{"compound": "Nd2Mn3Sb4S12", "space_group": "P-1, no. 2", "method": "ML-r2SCAN meta-GGA", "v_l [km s⁻¹]": 4.10}
{"compound": "NbAs3", "space_group": "C2/m, no. 12", "method": "ML-r2SCAN meta-GGA", "v_l [km s⁻¹]": 5.48}
{"compound": "Ni6GeS2", "space_group": "I4mm, no. 107", "method": "ML-r²SCAN+rVV10", "v_l [km s⁻¹]": 5.68}
{"compound": "BaCa2P2", "space_group": "P-3m1, no. 164", "method": "ML-r²SCAN+rVV10", "v_l [km s⁻¹]": 5.03}
{"compound": "LiSm2Ni2", "space_group": "P4/mbm, no. 127", "method": "ML-r2SCAN meta-GGA", "v_l [km s⁻¹]": 3.49}
{"compound": "Ca2MgIn5", "space_group": "I4/mmm, no. 139", "method": "ML-r2SCAN meta-GGA", "v_l [km s⁻¹]": 3.83}
{"compound": "ScMgAu", "space_group": "P-62m, no. 189", "method": "ML-r2SCAN meta-GGA", "v_l [km s⁻¹]": 4.01}
{"compound": "YMg56Fe10Mo9", "space_group": "P63/mmc", "method": "ML-r2SCAN meta-GGA", "v_l [km s⁻¹]": 5.74}
{"compound": "Hf2SnS4", "space_group": "C2/m, no. 12", "method": "ML-r2SCAN meta-GGA", "v_l [km s⁻¹]": 3.66}
{"compound": "La8TiN4F11", "space_group": "Immm, no. 71", "method": "ML-r2SCAN meta-GGA", "v_l [km s⁻¹]": 5.13}
{"compound": "Ac4O4Se3", "space_group": "Amm2, no. 38", "method": "ML-r2SCAN meta-GGA", "v_l [km s⁻¹]": 3.84}
{"compound": "Gd24Zr6Mn4Al6Ni5", "space_group": "Cmmm, no. 65", "method": "ML-r2SCAN meta-GGA", "v_l [km s⁻¹]": 3.66}
{"compound": "Eu2MgYSe4", "space_group": "P2/m, no. 10", "method": "ML-r2SCAN meta-GGA", "v_l [km s⁻¹]": 4.22}
{"compound": "La3CuO", "space_group": "Cmcm, no. 63", "method": "ML-r2SCAN meta-GGA", "v_l [km s⁻¹]": 3.60}
{"compound": "HfTi2AsC", "space_group": "P4/mmm, no. 123", "method": "ML-r2SCAN meta-GGA", "v_l [km s⁻¹]": 6.08}
{"compound": "CaZnRh", "space_group": "P4/nmm, no. 129", "method": "ML-r2SCAN meta-GGA", "v_l [km s⁻¹]": 4.23}